Machine-learning estimates, not calculations

compound, theory, remark, work of separation W_sep [J/m²]
monoclinic Pt₃Si(10-1) on orthorhombic LaScO₃(100), surrogate r2SCAN+rVV10, this method failed a lab check: work of separation, 1.69
hexagonal AlB₂(0001) on cubic CdTe(111)A, surrogate r2SCAN+rVV10, this method failed a lab check: work of separation, 0.62
cubic HfPdSn(100) on cubic CaTe(100), surrogate r2SCAN+rVV10, -, 1.59
tetragonal Pt₃Ge(112) on C15 HfMo₂(110), surrogate r2SCAN+rVV10, -, 5.76
Au(001)–quartz-type SiO₂(0001) interface, surrogate r2SCAN+rVV10, this method failed a lab check: a work of adhesion's change between two substrates, 0.35
spinel Co₃O₄(100) on tetragonal AlInAs₂(001) [zincblende (100)], surrogate r2SCAN+rVV10, -, 2.05
rhombohedral TiNb₃O₆(10-11) on cubic SnTe(110), surrogate r2SCAN+rVV10, -, 0.72
fcc Cu(100) on orthorhombic Cu₃Ge(001), surrogate r2SCAN+rVV10, -, 2.94
Pm-3m VRh3(110) on Fm-3m Cu(111), surrogate r2SCAN+rVV10, -, 3.57
orthorhombic CaAg(111) on orthorhombic PbCl₂(101), surrogate r2SCAN+rVV10, this method failed a lab check: work of separation, 1.3
L12 ScRh₃(110) on tetragonal Ni₂B(101), surrogate r2SCAN+rVV10, -, 4.43
cubic Si(110) on rhombohedral Bi₂Te₂Se(0001), surrogate r2SCAN+rVV10, -, 0.46
cubic Ca(110) on orthorhombic Ca₂SnO₄(101), surrogate r2SCAN+rVV10, this method failed a lab check: work of separation, 1.86
tetragonal YSi₂(001) on rock-salt KF(100), surrogate r2SCAN+rVV10, this method failed a lab check: work of separation, 0.28
cubic ZrN(100) on CsCl-type TmTl(111), surrogate r2SCAN+rVV10, -, 1.71
orthorhombic Ba₂ZnAs₂(010) on tetragonal CaO₂(001), surrogate r2SCAN+rVV10, -, 0.9
P3121 IrGe4(0001) on Cmmm BiTi8O7(010), surrogate r2SCAN+rVV10, -, 2.01
tetragonal Co₂B(110) on hexagonal Sr(10-10), surrogate r2SCAN+rVV10, -, 3.11
Ti(0001)–PbWO₄(001) interface, surrogate r2SCAN+rVV10, this method failed a lab check: a work of adhesion's change between two substrates, 3.11
L12 VIr₃(111) on cubic GaP(110), surrogate r2SCAN+rVV10, this method failed a lab check: work of separation, 2.89
TiSi₂(010) (Cmcm) on orthorhombic Al₂TiO₅(011), surrogate r2SCAN+rVV10, this method failed a lab check: work of separation, 1.42
P4/nmm LaCuOS(001) on Ibam SiS2(110), surrogate r2SCAN+rVV10, -, 0.51
NaTl-type LiGa(110) on C15 ScNi₂(111), surrogate r2SCAN+rVV10, -, 2.8
cubic VN(100) on rock-salt CdO(100), surrogate r2SCAN+rVV10, this method failed a lab check: work of separation, 1.45
β′-TaRu(110) on tetragonal W₂B(101), surrogate r2SCAN+rVV10, -, 5.65
cubic TbNiSb(110) on orthorhombic MgB₄(101), surrogate r2SCAN+rVV10, -, 2.06
Pu2C3-type Y₂C₃(100) on cubic ZrRh₃(100), surrogate r2SCAN+rVV10, -, 3.37
tetragonal Hf₃Ge₂(110) on 4H SiC(11-20), surrogate r2SCAN+rVV10, this method failed a lab check: work of separation, 3.35
rhombohedral CuAlO₂(01-12) on olivine-type BeAl₂O₄(100), surrogate r2SCAN+rVV10, -, 1.24
Chevrel-phase Mo₃Te₄(01-12) on cubic Ge(110), surrogate r2SCAN+rVV10, this method failed a lab check: work of separation, 0.84
P63/mmc Ta3AlC2(0001) on I-42d ZnCN2(110), surrogate r2SCAN+rVV10, this method failed a lab check: work of separation, 1.56
β-ZrMo₂O₈(001) on cubic BaO(100), surrogate r2SCAN+rVV10, -, 0.59